Machine-learning estimates, not calculations

When the molybdenum dioxide (100) [P42/mnm]/PdGa(110) [P213] interface is calculated with surrogate r2SCAN+rVV10, the work of separation is 1.15 J/m². When the ZrMo2(100) [Fd-3m]/PtAl(100) [P213] interface is calculated with surrogate r2SCAN+rVV10, the work of separation is 3.43 J/m². We ran surrogate r2SCAN+rVV10 on P43212 ZnP2(001) on R-3m MgCN2(01-12) and found that its work of separation is 0.75 J/m². When Fm-3m LaMg3(110) on I4/mcm W2B(101) is calculated with surrogate r2SCAN+rVV10, the work of separation is 3.02 J/m². When Pm-3m TbMg(110) on Fm-3m CaF2(110) is calculated with surrogate r2SCAN+rVV10 (remark: this method failed a lab check: work of separation), the work of separation is 0.96 J/m². When the MgCu2(110) [Fd-3m]/platinum(100) [Fm-3m] interface is calculated with surrogate r2SCAN+rVV10, the work of separation is 4.27 J/m². We ran surrogate r2SCAN+rVV10 on F-43m AlSb(100) on Ima2 Ba2In2O5(100) and found that its work of separation is 4.1 J/m². We ran surrogate r2SCAN+rVV10 on the TiRu(110) [Pm-3m]/lithium triborate (100) [Pna21] interface (remark: this method failed a lab check: work of separation) and found that its work of separation is 1.31 J/m². We ran surrogate r2SCAN+rVV10 on the HfRu(110) [Pm-3m]/copper(I) iodide (10-10) [P63mc] interface (remark: this method failed a lab check: work of separation) and found that its work of separation is 1.75 J/m². We ran surrogate r2SCAN+rVV10 on the titanium monosilicide (110) [Pnma]/lanthanum oxysulfide (01-11) [P-3m1] interface (remark: this method failed a lab check: work of separation) and found that its work of separation is 1.19 J/m². When aluminum(111) on B-ended rhombohedral MoB2-type molybdenum diboride (0001) is calculated with surrogate r2SCAN+rVV10 (remark: this method has passed no lab check, and failed one on pairs that react), the work of separation is 2.48 J/m². When the sodium nitrate (10-14) [R-3c]/indium borate (10-14) [R-3c] interface is calculated with surrogate r2SCAN+rVV10, the work of separation is 0.81 J/m². When the YPd3(111) [Pm-3m]/silica(101) [I-42d] interface is calculated with surrogate r2SCAN+rVV10 (remark: this method failed a lab check: work of separation), the work of separation is 2.43 J/m². We ran surrogate r2SCAN+rVV10 on the sodium antimonide (10-10) [P63/mmc]/molybdenum disulfide (0001) [R3m] interface and found that its work of separation is 0.35 J/m². We ran surrogate r2SCAN+rVV10 on the scandium trialuminide (100) [Pm-3m]/BaNb4O6(001) [P4/mmm] interface and found that its work of separation is 2.25 J/m². We ran surrogate r2SCAN+rVV10 on the indium(101) [I4/mmm]/trimolybdenum silicide (111) [Pm-3n] interface and found that its work of separation is 3 J/m². We ran surrogate r2SCAN+rVV10 on the CuAu3(111) [Pm-3m]/niobium digermanide (0001) [P6222] interface and found that its work of separation is 2.55 J/m². We ran surrogate r2SCAN+rVV10 on the AuZn(110) [Pm-3m]/zinc selenide (110) [F-43m] interface (remark: this method failed a lab check: work of separation) and found that its work of separation is 0.93 J/m². When the lutetium(0001) [P63/mmc]/Nb5Se4(110) [I4/m] interface is calculated with surrogate r2SCAN+rVV10, the work of separation is 2.34 J/m². When aluminum(111) on rock salt-type scandium nitride (001) is calculated with surrogate r2SCAN+rVV10 (remark: this method failed its lab check), the work of separation is 1.17 J/m². When the Zr2Se(100) [Pnnm]/copper gallium sulfide (110) [I-42d] interface is calculated with surrogate r2SCAN+rVV10 (remark: this method failed a lab check: work of separation), the work of separation is 1.62 J/m². We ran surrogate r2SCAN+rVV10 on P4/mcc TaTe4(110) on Pm-3m LaMg(110) and found that its work of separation is 2.02 J/m². We ran surrogate r2SCAN+rVV10 on the silver tetrafluoroaurate (100) [I4/mcm]/rubidium fluoride (100) [Fm-3m] interface and found that its work of separation is 0.5 J/m². We ran surrogate r2SCAN+rVV10 on the palladium monosilicide (111) [Pnma]/dysprosium(0001) [P63/mmc] interface and found that its work of separation is 3.35 J/m².